# Output of a DFT surrogate for materials that may not exist

1. a-Al$_{0.5}$Si$_{0.5}$N$_{1.17}$/InGaAs$_2$: ML-r²SCAN with hybrid band edges (remark: a learned potential made the glass; this method failed a lab check) electron injection barrier 2.40 eV
2. a-Lu$_{0.7}$Si$_{0.3}$O$_{1.65}$/GaN: ML-r²SCAN with hybrid band edges (remark: a learned potential made the glass; this method failed a lab check) electron injection barrier 2.25 eV
3. a-Zr$_{0.7}$Si$_{0.3}$O$_{1.45}$N$_{0.36}$/GaN: ML-r²SCAN with hybrid band edges (remark: a learned potential made the glass; this method failed a lab check) electron injection barrier 1.45 eV
4. amorphous Si0.6Ba0.4O1.6 on 4H-SiC: ML-r²SCAN with hybrid band edges (remark: a learned potential made the glass; this method failed a lab check) electron injection barrier 1.75 eV
5. a-Sc$_{0.7}$Sm$_{0.3}$O$_{1.5}$/GaN: ML-r²SCAN with hybrid band edges (remark: a learned potential made the glass; this method failed a lab check; 4f levels left out) electron injection barrier 1.58 eV
6. a-Tm$_{0.9}$Si$_{0.1}$O$_{1.55}$/GaN: ML-r²SCAN with hybrid band edges (remark: a learned potential made the glass; this method failed a lab check; 4f levels left out) electron injection barrier 1.72 eV
7. amorphous Ti0.6Zr0.4O2 on Ge: ML-r²SCAN with hybrid band edges (remark: a learned potential made the glass; this method failed a lab check) electron injection barrier 1.37 eV
8. a-BTmO$_3$/Si: ML-r²SCAN with hybrid band edges (remark: a learned potential made the glass; this method failed a lab check; 4f levels left out) electron injection barrier 2.27 eV
9. amorphous Al0.7Si0.3O0.66N0.66 on monolayer WS2: ML-r²SCAN with hybrid band edges (remark: a learned potential made the glass; this method failed a lab check) electron injection barrier 1.59 eV
10. amorphous Mg0.6Hf0.4O1.4 on 4H-SiC: ML-r²SCAN with hybrid band edges (remark: a learned potential made the glass; this method failed a lab check) electron injection barrier 0.53 eV
11. a-Hf$_{0.8}$Si$_{0.2}$Te$_{1.71}$N$_{0.19}$/GaN: ML-r²SCAN with hybrid band edges (remark: a learned potential made the glass; this method failed a lab check) electron injection barrier 0.96 eV
12. amorphous BYO3 on monolayer WSe2: ML-r²SCAN with hybrid band edges (remark: a learned potential made the glass; this method failed a lab check) electron injection barrier 2.47 eV
13. a-Gd$_{0.7}$Si$_{0.3}$O$_{1.65}$/monolayer WS$_2$: ML-r²SCAN with hybrid band edges (remark: a learned potential made the glass; this method failed a lab check) electron injection barrier 2.99 eV
14. a-HfSiO$_4$/InGaAs$_2$: ML-r²SCAN with hybrid band edges (remark: a learned potential made the glass; this method failed a lab check) electron injection barrier 3.70 eV
15. a-Al$_{0.9}$P$_{0.1}$O$_{1.6}$/InSb: ML-r²SCAN with hybrid band edges (remark: a learned potential made the glass; this method failed a lab check) electron injection barrier 3.73 eV
16. a-Dy$_{0.8}$Y$_{0.2}$O$_{1.5}$/4H-SiC: ML-r²SCAN with hybrid band edges (remark: a learned potential made the glass; this method failed a lab check; 4f levels left out) electron injection barrier -0.24 eV